The following values are all machine-learning estimates of the named functional's results, rather than calculations or measurements. Some random noise has been added.

According to ML-r2SCAN+rVV10, the relaxed separation work for Bi (0001)/CoSi2 (110) (fluorite structure) with 5.9e14 S atoms per square centimetre between film and substrate (remark: this method has passed no lab check, and failed one on pairs that react) equals 0.6 J m-2.
Question: For Ag (111) on MoB (112) (α-MoB structure) with 10.4 atoms/nm² of C trapped beneath the film (remark: this method has passed no lab check, and failed one on pairs that react), what is the relaxed separation energy per unit area in ML-r2SCAN+rVV10? Answer: 1.5 J m-2.
With ML-r2SCAN+rVV10, the relaxed interfacial work of separation for the Tl (0001)-on-W2C (111) (ζ-Fe2N structure) interface carrying 1.1e15 atoms/cm² of F (remark: this method has passed no lab check, and failed one on pairs that react) is 1.11 J m-2.
In this work, the work of separation (relaxed separated slabs minus the joined interface, per unit area, with the impurity on its preferred side) for Ir (111) in contact with MoB2 (01-12) (rhombohedral MoB2 structure) across an interface containing H at a coverage of 0.14 ML (remark: this method has passed no lab check, and failed one on pairs that react) at the ML-r2SCAN+rVV10 level is 3.7 J m-2.
The film-substrate work of separation (including relaxation, with the impurity remaining on the surface where it is more stable) that ML-r2SCAN meta-GGA assigns to the Co (0001)-on-ZrO2 (001) (tetragonal zirconia structure) interface carrying 1.2e15 atoms/cm² of C (remark: not checked against measurements) is 0.5 J m-2.
The work of separation obtained with ML-r2SCAN meta-GGA for Sn (100) on TiSi2 (001) (C54 structure) with 9.4e14 atoms/cm² of Si trapped beneath the film (remark: not checked against measurements) is about 0.71 J m-2.
With ML-r2SCAN+rVV10, the relaxed separation work (lower of the values for leaving the impurity on the film or on the substrate) for La (001) deposited over 4.5e14 atoms/cm² of C on Hf-terminated SrHfO3 (101) (orthorhombic perovskite structure) (remark: this method failed a lab check: a work of adhesion's change between two substrates) is 1.3 J m-2.
Modelling Au (001) on TaC (001) (rock salt structure) with an amount of C equivalent to 1.22 ML where the two meet (remark: not checked against measurements) with ML-r2SCAN meta-GGA, one finds that the work of separation is 0.8 J m-2.
For CuPd (110) on Sr-terminated SrVO3 (001) (cubic perovskite structure) with S at 0.83 monolayer coverage between them (remark: not checked against measurements), ML-r2SCAN meta-GGA gives the relaxed film-substrate work of separation as about 0.75 J m-2.
For a system consisting of Al (111) on N-terminated Ti3AlN (001) (antiperovskite structure) with 2.4 atoms of Cl per square nanometre between them (remark: this method has passed no lab check, and failed one on pairs that react), the ML-r2SCAN+rVV10 work of separation after relaxation is about 1.06 J m-2.
The work of separation (relaxed separated slabs minus the joined interface, per unit area, with the impurity on its preferred side) for an overlayer of Be (0001) on Mo-terminated MoB2 (0001) (rhombohedral MoB2 structure) with 11.2 atoms of C per square nanometre at the buried interface (remark: not checked against measurements), according to ML-r2SCAN meta-GGA, is about 4.1 J m-2.
Evaluating the film-substrate work of separation (including relaxation, with the impurity remaining on the surface where it is more stable) for In (101)/LaGaO3 (120) (orthorhombic perovskite structure) with 8.8e14 atoms/cm² of C between film and substrate (remark: this method failed a lab check: a work of adhesion's change between two substrates) with ML-r2SCAN+rVV10 gives about 0.7 J m-2.
